{"formula": "BiMnVO₅ (112̄)", "sg": "P1̄", "xc": "ML-r²SCAN", "E_vac − E_VBM [eV]": 5.53}